Machine-learning estimates, not calculations

| crystal | space group | case | theory | remark | result |
|---|---|---|---|---|---|
| ordered Hf0.5Zr0.5O2 | Pc | pair made of a Fe interstitial and La substituting for Zr, an ordered alloy | ML-predicted HSE06 | shallow levels aren't counted | transition level below conduction band (0/-1) 1.79 eV |
| 4H-SiC | - | pair made of vanadium substituting for Si and Te substituting for C | ML-predicted HSE06 | - | binding energy (positive if they attract) (Te_C(+1) + vanadium_Si(-1) → Te_C–vanadium_Si(0)) 1.76 eV |
| wurtzite GaN | P63mc | Hf on Ga's site next to Ta on Ga's site | ML-predicted HSE06 | shallow levels aren't counted | transition level above valence band (+2/+1) 2.37 eV |
| cubic Y2O3 | - | pair made of Si substituting for Y and I substituting for O | estimated HSE06 | - | binding energy (positive if they attract) (between neutral defects) 2.41 eV |
| β-Ga2O3 | C2/m | pair made of W substituting for Ga and Cl substituting for O | ML-HSE06 | shallow levels aren't counted | transition level above valence band (+4/+3) 1.45 eV |
| MgO | Fm-3m | Cu on Mg's site next to Hf on Mg's site | ML-HSE06 | - | binding energy (positive if they attract) (Cu_Mg(-1) + Hf_Mg(0) → Cu_Mg–Hf_Mg(-1)) 0.54 eV |
| zinc-blende GaAs | - | pair made of S substituting for As and Nb substituting for Ga | ML-predicted HSE06 | shallow levels aren't counted | transition level above valence band (+2/+1) 0.14 eV |
| alpha-Al2O3 | - | pair made of Sc substituting for Al and Br substituting for O | surrogate HSE06 | - | binding energy (positive if they attract) (Br_O(-1) + Sc_Al(-2) → Br_O–Sc_Al(-3)) 1.04 eV |
| monoclinic ZrO2 | P21/c | La on Zr's site next to P on Zr's site | estimated HSE06 | shallow levels aren't counted | transition level above valence band (0/-2) 4.38 eV |
| wurtzite AlN | P63mc | pair made of Cl substituting for N and C substituting for Al | ML-estimated HSE06 | - | binding energy (positive if they attract) (C_Al(0) + Cl_N(+2) → C_Al–Cl_N(+2)) 1.82 eV |
| hafnon (HfSiO4) | - | pair made of antisite Si on the Hf sublattice and Nb substituting for Si | estimated HSE06 | - | binding energy (positive if they attract) (Nb_Si(0) + Si_Hf(-1) → Nb_Si–Si_Hf(-1)) 1.6 eV |
| monoclinic HfO2 | - | pair made of a vanadium interstitial and Ba substituting for Hf | ML-estimated HSE06 | shallow levels aren't counted | transition level above valence band (+1/0) 3.05 eV |
| YF3 | Pnma | W migration by the interstitial mechanism, orthorhombic, charge +3 | surrogate r²SCAN | - | migration barrier 2 eV |
| bixbyite In2O3 | Ia-3 | pair made of Ti substituting for In and S substituting for O | ML-predicted HSE06 | - | binding energy (positive if they attract) (Fermi level at the conduction band's bottom) 0.05 eV |
| cubic Sc2O3 | Ia-3 | pair made of Y substituting for Sc and Fe substituting for Sc | surrogate HSE06 | shallow levels aren't counted | transition level above valence band (+2/+1) 0.51 eV |
| β-Si3N4 | - | pair made of a Be interstitial and B substituting for Si | ML-HSE06 | - | binding energy (positive if they attract) (B_Si(-1) + Be_i(0) → B_Si–Be_i(-1)) 0.65 eV |
| hexagonal La2O3 | - | pair made of a Be interstitial and C substituting for La | surrogate HSE06 | - | binding energy (positive if they attract) (between neutral defects) 2.4 eV |
| CuAu-I ordered InGaAs2 | P-4m2 | Hf on Ga's site next to P on In's site, an ordered alloy | ML-HSE06 | - | binding energy (positive if they attract) (between neutral defects) 0.36 eV |
| ZrSiO4 | I41/amd | Ca on Si's site next to interstitial Cu | estimated HSE06 | shallow levels aren't counted | transition level above valence band (0/-1) 3.15 eV |
| α-quartz SiO2 | - | pair made of a H interstitial and Se substituting for O | ML-HSE06 | - | binding energy (positive if they attract) (Se_O(0) + H_i(+1) → Se_O–H_i(+1)) 0.43 eV |
| Si-I | - | pair made of a Mn interstitial and a Co interstitial | estimated HSE06 | shallow levels aren't counted | transition level above valence band (+2/+1) 0.56 eV |
| Ge-I | - | pair made of a Ni interstitial and a Be interstitial | ML-HSE06 | - | binding energy (positive if they attract) (Fermi level at the valence band's top) -0.23 eV |
| tetragonal SrTiO3 | - | pair made of Mg substituting for Ti and Hf substituting for Ti | surrogate HSE06 | shallow levels aren't counted | transition level above valence band (+1/0) 0.43 eV |
| anatase TiO2 | - | titanium divacancy | surrogate HSE06 | - | binding energy (positive if they attract) (between neutral defects) 0.9 eV |
| zinc-blende Si0.5Ge0.5 | - | pair made of Sn substituting for Ge and In substituting for Ge, an ordered alloy | ML-estimated HSE06 | - | binding energy (positive if they attract) (In_Ge(-1) + Sn_Ge(0) → In_Ge–Sn_Ge(-1)) -0.02 eV |
| C | Fd-3m | pair made of a vanadium interstitial and a substitutional Sn impurity | ML-HSE06 | shallow levels aren't counted | transition level above valence band (+1/0) 3.35 eV |
| molybdenum sulfide MoS2 | P63/mmc | interstitial vanadium diffusion, bulk 2H, neutral | ML-r²SCAN | - | migration barrier 1.34 eV |
| lanthanum aluminum oxide LaAlO3 | R-3c | interstitial N (N_i) diffusion, rhombohedral, +5 charge state | ML-estimated r²SCAN | - | migration barrier 2.14 eV |
| CaF2 | Fm-3m | La on Ca's site next to Li on Ca's site | ML-estimated HSE06 | shallow levels aren't counted | transition level below conduction band (+1/0) 8.45 eV |
| cubic InP | F-43m | pair made of I substituting for P and As substituting for In | ML-HSE06 | - | binding energy (positive if they attract) (As_In(0) + I_P(0) → As_In–I_P(0)) 0.95 eV |
| rutile GeO2 | - | pair made of a Li interstitial and antisite Ge on the O sublattice | ML-predicted HSE06 | shallow levels aren't counted | transition level above valence band (0/-1) 2.52 eV |
| alpha-SnO | - | pair made of Zn substituting for Sn and Y substituting for Sn | estimated HSE06 | shallow levels aren't counted | transition level above valence band (+1/0) 0.15 eV |